Estimated by a model fitted to DFT

With surrogate r2SCAN+rVV10, we obtain for MgBr2(0001) with an AuSn4(110) overlayer (remark: this method failed a lab check: work of separation) a separation work of 0.2 J m-2. With surrogate r2SCAN+rVV10, we obtain for ZrTe2(0001) with a Hf(0001) overlayer a separation work of 1.7 J m-2. Calculations on Gd2O3(110) with a V(110) overlayer with surrogate r2SCAN+rVV10 (remark: this method failed a lab check: work of separation) yield a separation work of 2.7 J m-2. Calculations on Hf3Si2(100) with a BaAg5(10-10) overlayer with surrogate r2SCAN+rVV10 yield a separation work of 2.7 J m-2. Calculations on P63/mmc NiAs(10-10) on P21212 Pd7Se4(010) with surrogate r2SCAN+rVV10 yield a separation work of 1.9 J m-2. With surrogate r2SCAN+rVV10, we obtain for KLaS2(0001) with a TiC(100) overlayer (remark: this method failed a lab check: work of separation) a separation work of 0.3 J m-2. Calculations on CaMnO3(010) with a MgS(100) overlayer with surrogate r2SCAN+rVV10 yield a separation work of 1.8 J m-2. With surrogate r2SCAN+rVV10, we obtain for LiOH(001) with a Lu2Ti2O7(100) overlayer a separation work of 0.8 J m-2. With surrogate r2SCAN+rVV10, we obtain for Pt(001) on MoN-ended MoN(11−20) (remark: this method has passed no lab check, and failed one on pairs that react) an ideal work of separation (W_sep) of 4.2 J m-2. Calculations on Imma BaAg2(011) on Fm-3m NaBr(110) with surrogate r2SCAN+rVV10 (remark: this method failed a lab check: work of separation) yield a separation work of 0.6 J m-2. Calculations on SmRh(110) with a Ti5Se4(100) overlayer with surrogate r2SCAN+rVV10 yield a separation work of 1.8 J m-2. With surrogate r2SCAN+rVV10, we obtain for CoB(001) with a Mo2GaC(0001) overlayer a separation work of 6.4 J m-2. With surrogate r2SCAN+rVV10, we obtain for Hf(10-10) with a Na(110) overlayer a separation work of 1.2 J m-2. With surrogate r2SCAN+rVV10, we obtain for I4/m Nb21S8(100) on Immm Sr2PdO3(001) (remark: this method failed a lab check: work of separation) a separation work of 1.7 J m-2. Calculations on PdSi(011) with a PtSi(101) overlayer with surrogate r2SCAN+rVV10 yield a separation work of 2.3 J m-2. With surrogate r2SCAN+rVV10, we obtain for Hf2N2S(0001) with a Ba2PCl(0001) overlayer a separation work of 0.4 J m-2. With surrogate r2SCAN+rVV10, we obtain for Fm-3m Au(100) on R3m KBrO3(11-20) (remark: this method failed a lab check: work of separation) a separation work of 0.5 J m-2. With surrogate r2SCAN+rVV10, we obtain for SrGeTeO6(11-20) with a Ti3SiC2(0001) overlayer (remark: this method failed a lab check: work of separation) a separation work of 5.4 J m-2. Calculations on UO3(110) with a LaCuOSe(102) overlayer with surrogate r2SCAN+rVV10 yield a separation work of 0.9 J m-2. With surrogate r2SCAN+rVV10, we obtain for hexagonal GaN(10-10) with a Ti6O(10-10) overlayer (remark: this method failed a lab check: work of separation) a separation work of 3.6 J m-2. With surrogate r2SCAN+rVV10, we obtain for I-42d CuGaSe2(110) on Pm-3m TlBr(110) a separation work of 0.5 J m-2. With surrogate r2SCAN+rVV10, we obtain for I-4 Zr3Te(100) on I41/a SrWO4(001) (remark: this method failed a lab check: work of separation) a separation work of 1.6 J m-2. Calculations on CuGaS2(110) with a Sr2B2O5(001) overlayer with surrogate r2SCAN+rVV10 yield a separation work of 1 J m-2. Calculations on Y2C(0001) with a hexagonal La(0001) overlayer with surrogate r2SCAN+rVV10 yield a separation work of 1.8 J m-2.